Estimates for ideal, clean interfaces

{"formula": "PdCoO2(01-12) (R-3m) on DyCl3(001) (Cmcm)", "xc": "surrogate r2SCAN+rVV10", "remark": "this method failed a lab check: work of separation", "ideal work of separation [J/m²]": 0.57}
{"formula": "AcOBr(001) (P4/nmm) on BaMg2P2(10-11) (P-3m1)", "xc": "surrogate r2SCAN+rVV10", "ideal work of separation [J/m²]": 0.23}
{"formula": "DyH2(111) (Fm-3m) on GaF3(0001) (R-3c)", "xc": "surrogate r2SCAN+rVV10", "remark": "this method failed a lab check: work of separation", "ideal work of separation [J/m²]": 2.13}
{"formula": "NdHg(111) (Pm-3m) on SrZn2P2(0001) (P-3m1)", "xc": "surrogate r2SCAN+rVV10", "remark": "this method failed a lab check: work of separation", "ideal work of separation [J/m²]": 1.59}
{"formula": "Pt(111) (Fm-3m) on CaPtO3(110) (Cmcm)", "xc": "surrogate r2SCAN+rVV10", "remark": "this method failed a lab check: work of separation", "ideal work of separation [J/m²]": 2.5}
{"formula": "Pm-3m NiAl(110) on P63/mmc Cr2AlC(10-10)", "xc": "surrogate r2SCAN+rVV10", "ideal work of separation [J/m²]": 2.36}
{"formula": "Hf5Al3N(10-10) (P6_3/mcm) on YSi(001) (Cmcm)", "xc": "surrogate r2SCAN+rVV10", "ideal work of separation [J/m²]": 2.12}
{"formula": "Ti5Si3(0001) (P6_3/mcm) on Nb(110) (Im-3m)", "xc": "surrogate r2SCAN+rVV10", "ideal work of separation [J/m²]": 4.02}